Machine-learning estimates, not calculations

Sc₂C(0001)/CoAl₂O₄(111); ML-predicted r²SCAN+rVV10 (remark: this method failed a lab check: work of separation); ideal work of separation (W_sep): 2.74 J/m^2
R-3m RbSmO2(10-11) on P63mc CdBr2(0001); ML-predicted r²SCAN+rVV10; ideal work of separation (W_sep): 0.3 J/m^2
ZrTe₂(0001)/Ca₄Bi₂O(001); ML-predicted r²SCAN+rVV10 (remark: this method failed a lab check: work of separation); ideal work of separation (W_sep): 0.56 J/m^2
MoC(10−11) with an Au(001) overlayer; ML-predicted r²SCAN+rVV10 (remark: this method has passed no lab check, and failed one on pairs that react); separation work: 2.87 J/m^2
Ta₂N(10-10)/GeAsSe(001); ML-predicted r²SCAN+rVV10 (remark: this method failed a lab check: work of separation); ideal work of separation (W_sep): 2.41 J/m^2
LiZnN(110)/BaBiO₃(111); ML-predicted r²SCAN+rVV10; ideal work of separation (W_sep): 1.88 J/m^2
SrPd₅(10-10)/Hf(0001); ML-predicted r²SCAN+rVV10; ideal work of separation (W_sep): 4.98 J/m^2
I4/mmm Sr2TiO4(001) on R-3m RbLaO2(10-14); ML-predicted r²SCAN+rVV10; ideal work of separation (W_sep): 1.34 J/m^2
Nb₅Ge₃(110)/V₂C(110); ML-predicted r²SCAN+rVV10; ideal work of separation (W_sep): 4.77 J/m^2
Mo₅Ge₃(110)/CuAl₂(101); ML-predicted r²SCAN+rVV10; ideal work of separation (W_sep): 3.22 J/m^2
GdScO₃(100)/Rb₂S(110); ML-predicted r²SCAN+rVV10; ideal work of separation (W_sep): 0.93 J/m^2
Pna21 ZnCl2(100) on Fm-3m MnS(100); ML-predicted r²SCAN+rVV10; ideal work of separation (W_sep): 0.61 J/m^2
Co₂FeAl(110)/Cr₅B₃(001); ML-predicted r²SCAN+rVV10; ideal work of separation (W_sep): 5.26 J/m^2
BaPd(010)/tetragonal BaTiO₃(100); ML-predicted r²SCAN+rVV10 (remark: this method failed a lab check: work of separation); ideal work of separation (W_sep): 1.23 J/m^2
PtCoO₂(0001)/Pt(100); ML-predicted r²SCAN+rVV10; ideal work of separation (W_sep): 5.25 J/m^2
BaSrTi₂O₆(100) [perovskite (110)]/NdRhO₃(100); ML-predicted r²SCAN+rVV10; ideal work of separation (W_sep): 2.97 J/m^2
NdHg(111)/PtIn₂(111); ML-predicted r²SCAN+rVV10; ideal work of separation (W_sep): 2.03 J/m^2
NiAl(110)/BaHfN₂(001); ML-predicted r²SCAN+rVV10 (remark: this method failed a lab check: work of separation); ideal work of separation (W_sep): 1.13 J/m^2
CuTe(001)/Co₂Al₉(011); ML-predicted r²SCAN+rVV10; ideal work of separation (W_sep): 0.76 J/m^2
CuSe₂(010)/Ba₃GeO(010); ML-predicted r²SCAN+rVV10 (remark: this method failed a lab check: work of separation); ideal work of separation (W_sep): 1.12 J/m^2
Na₂O(111) with a Rh(111) overlayer; ML-predicted r²SCAN+rVV10 (remark: this method failed a lab check: a work of adhesion's change between two substrates); separation work: 0.62 J/m^2
LaCuO₃(11-20)/hexagonal YSi₂(10-10); ML-predicted r²SCAN+rVV10; ideal work of separation (W_sep): 3.25 J/m^2
CuAu₃(100)/NdS₂(010); ML-predicted r²SCAN+rVV10 (remark: this method failed a lab check: work of separation); ideal work of separation (W_sep): 1.27 J/m^2
WSi₂(001)/BaSnF₆(10-10); ML-predicted r²SCAN+rVV10 (remark: this method failed a lab check: work of separation); ideal work of separation (W_sep): 0.58 J/m^2